These calculated values have been blurred a little, so none is exact

approximate HSE06 predicts that the Sc–N complex (ScHf–NO) in baddeleyite-type HfO2 (remark: N_O–Sc_Hf(+3) has rearranged away from the named sites) has an Eb (isolated defects minus complex) for N_{O}[+4] + Sc_{Hf}[-1] -> (N_{O}-Sc_{Hf})[+3] of 1.46 eV.
approximate r2SCAN predicts that Sn hopping between interstitial positions in wurtzite AlN (q=0) (remark: r2SCAN's barrier changed by +0.33 eV from the smaller supercell to the larger, so it may not be converged in the cell's size) has an energy barrier for migration within the (0 0 1) plane of 1.39 eV.
approximate HSE06 predicts that N on O's site next to a vacancy of Mg in MgO (Fm-3m) (remark: N_O–v_Mg can rearrange into a lower defect) has an Eb (isolated defects minus complex) for neutral pair from neutral constituents of 2.17 eV.
approximate HSE06 predicts that B on Si's site next to a vacancy of C in 4H-SiC (P63mc) has a transition level ε(+1/0) measured from the VBM of 2.18 eV.
approximate HSE06 predicts that the Si–Ga complex (SiHf–GaHf) in ordered Hf0.5Zr0.5O2 (Pc) (an ordered alloy) has an Eb (isolated defects minus complex) for Ga_{Hf}[-1] + Si_{Hf}[0] -> (Ga_{Hf}-Si_{Hf})[-1] of 0.72 eV.
approximate HSE06 predicts that the N–Be complex (NP–BeIn) in zinc-blende InP (F-43m) has an Eb (isolated defects minus complex) for Be_{In}[-1] + N_{P}[0] + 3 h⁺ -> (Be_{In}-N_{P})[+2] of 0.59 eV.
approximate HSE06 predicts that the As–Ag complex (AsTe–AgCd) in zinc-blende CdTe (remark: the host may rearrange around Ag_Cd–As_Te(0)) has a transition level ε(+2/0) measured from the VBM of 0.14 eV.
approximate HSE06 predicts that Ga on the Zr site (GaZr) in monoclinic ZrO2 (P2_1/c) (remark: the host may rearrange around Ga_Zr(+1)) has a transition level ε(+1/0) measured from the VBM of 0.91 eV.
approximate HSE06 predicts that the La–B complex (LaHf–BSi) in HfSiO4 (I4_1/amd) has an Eb (isolated defects minus complex) for B_{Si}[-1] + La_{Hf}[-1] -> (B_{Si}-La_{Hf})[-2] of 0.1 eV.
approximate r2SCAN predicts that W hopping between interstitial positions in zinc-blende AlAs (q=0) (remark: At the highest saddle the closed shell isn't the lowest electronic state; If the spin changes on the way, to 2 unpaired electrons, the barrier in r2SCAN could be as low as 2.65 eV) has a migration barrier for 3D diffusion of 3.12 eV.
approximate r2SCAN predicts that Ta hopping between interstitial positions in zinc-blende ZnS (q=+4, unpaired electrons: 1) (remark: In r2SCAN a form with the displaced host atom further from the guest, or the host further rearranged, lies up to 0.2 eV below the lowest compact form) has a migration barrier for 3D diffusion of 1.32 eV.
approximate HSE06 predicts that Al on Si's site next to Ge on Si's site in β-Si3N4 (P63/m) (remark: Al_Si–Ge_Si(-3) has rearranged away from the named sites; some electrons of Al_Si–Ge_Si(-3) may be the host's own) has an Eb (isolated defects minus complex) for Al_{Si}[-1] + Ge_{Si}[-2] -> (Al_{Si}-Ge_{Si})[-3] of -0.82 eV.
approximate HSE06 gives the Li–Sn complex (Li_{i}–Sn_{Si}) in low quartz (SiO2) an Eb (isolated defects minus complex) for Sn_{Si}[0] + Li_{i}[+1] -> (Sn_{Si}-Li_{i})[+1] of 0.28 eV.
approximate HSE06 gives the Zr–Ti complex (ZrAl–TiAl) in α-Al2O3 a transition level ε(+1/0) measured from the VBM of 4.72 eV.
approximate HSE06 gives P on the Si site (PSi) in Si2N2O (Cmc2_1) a transition level ε(+1/-1) measured from the VBM of 4.48 eV.
approximate HSE06 predicts that the vacancy–Ca complex (VY–CaY) in cubic Y2O3 (Ia-3) (remark: Ca_Y–v_Y(+2) can rearrange into a lower defect; the host may rearrange around Ca_Y–v_Y(+2); the host may rearrange around Ca_Y–v_Y(+1)) has a transition level ε(+2/+1) measured from the VBM of 0.69 eV.